Estimated by a model fitted to DFT

compound	method	remark	work of separation [J/m²]
Im-3m Na(110) on P6/mmm NbB2(0001)	surrogate r2SCAN+rVV10	-	1.83
Ca4Bi2O(001) (I4/mmm) on a Ca2Ta2O7(100) (Fd-3m) substrate	surrogate r2SCAN+rVV10	-	0.98
LiPd(10-10) (P-6m2) on an Ag2BaSnSe4(010) (I222) substrate	surrogate r2SCAN+rVV10	this method failed a lab check: work of separation	1.42
Ta5N6(10-10) (P6_3/mcm) on a Ga2O3(01-12) (R-3c) substrate	surrogate r2SCAN+rVV10	this method failed a lab check: work of separation	3.06
Co2MnGa(110) (Fm-3m) on a Cr(110) (Im-3m) substrate	surrogate r2SCAN+rVV10	-	4.92
P4/mmm FePt(100) on P63/mmc Ru(10-10)	surrogate r2SCAN+rVV10	-	4.44
Ni3Si(110) (Pm-3m) on a Bi2O2Se(103) (I4/mmm) substrate	surrogate r2SCAN+rVV10	this method failed a lab check: work of separation	2.05
Nb2GaC(0001) (P6_3/mmc) on a MoS2(0001) (R3m) substrate	surrogate r2SCAN+rVV10	this method failed a lab check: work of separation	2.37
Ti2GaN(10-11) (P6_3/mmc) on a Ti(10-11) (P6_3/mmc) substrate	surrogate r2SCAN+rVV10	-	3.8
TiW(110) (Fd-3m) [bcc (110)] on a Hf5Te4(110) (I4/m) substrate	surrogate r2SCAN+rVV10	-	2.25
Cmcm YGe(001) on Fm-3m CaS(100)	surrogate r2SCAN+rVV10	this method failed a lab check: work of separation	0.92
W5Si3(101) (I4/mcm) on a Te2O5(001) (P2_1) substrate	surrogate r2SCAN+rVV10	this method failed a lab check: work of separation	2.2
MgO(100) (Fm-3m) on an Ag3PS4(100) (Pmn2_1) substrate	surrogate r2SCAN+rVV10	-	0.52
F-43m InSb(100) on P42/mnm ZnF2(100)	surrogate r2SCAN+rVV10	-	0.52
In(001) (I4/mmm) on a RbF(100) (Fm-3m) substrate	surrogate r2SCAN+rVV10	this method failed a lab check: work of separation	0.31
BaAg5(0001) (P6/mmm) on a FeSn(10-10) (P6/mmm) substrate	surrogate r2SCAN+rVV10	-	1.79
LaOBr(001) (P4/nmm) on a CsH(100) (Fm-3m) substrate	surrogate r2SCAN+rVV10	-	0.19
YPt2(110) (Fd-3m) on a BaSiN2(010) (Cmce) substrate	surrogate r2SCAN+rVV10	this method failed a lab check: work of separation	1.59
TaMoN(001) (P4/nmm) on a KSmS2(10-11) (R-3m) substrate	surrogate r2SCAN+rVV10	this method failed a lab check: work of separation	0.58
Mo3B2(201) (P4/mbm) on a LaOCl(001) (P4/nmm) substrate	surrogate r2SCAN+rVV10	this method failed a lab check: work of separation	0.55
TaMoN(001) (P4/nmm) on a CuInTe2(001) (I-42d) substrate	surrogate r2SCAN+rVV10	this method failed a lab check: work of separation	0.91
Co2MnGa(110) (Fm-3m) on a Se(10-10) (P3_121) substrate	surrogate r2SCAN+rVV10	this method failed a lab check: work of separation	2.04
LaPt2(111) (Fd-3m) on a PrCd(111) (Pm-3m) substrate	surrogate r2SCAN+rVV10	-	3.02
Pd4Se(100) (P-42_1c) on a LaAlO3(110) (Pm-3m) substrate	surrogate r2SCAN+rVV10	this method failed a lab check: work of separation	1.55
CoPt(100) (P4/mmm) on a Cr3C2(001) (Pnma) substrate	surrogate r2SCAN+rVV10	-	5.03
P63/mmc Ti(10-11) on P42/mnm V8N(110)	surrogate r2SCAN+rVV10	-	4.57
Ba2OTe(001) (P4/nmm) on an AgScO2(01-12) (R-3m) substrate	surrogate r2SCAN+rVV10	-	0.5
BaHfN2(001) (P4/nmm) on a CsPbBr3(010) (Pnma) substrate	surrogate r2SCAN+rVV10	-	0.73
Au(110) (Fm-3m) on a Cs2SnCl6(110) (Fm-3m) substrate	surrogate r2SCAN+rVV10	this method failed a lab check: work of separation	0.33
TbMg(100) (Pm-3m) on a NbP(001) (I4_1md) substrate	surrogate r2SCAN+rVV10	-	3.39
I41/amd YSi2(001) on I4/mcm Hf2Si(211)	surrogate r2SCAN+rVV10	-	3.09
TiB2(10-12) (P6/mmm) on a RuAl(100) (Pm-3m) substrate	surrogate r2SCAN+rVV10	-	6.57